Crystal & Method & Electron barrier from the substrate into the film [eV] \\
\hline
monoclinic YNbO4 (010) on top of orthorhombic Au2O3 (010) & ML-r2SCAN+rVV10 with HSE06 band edges & 1.5 \\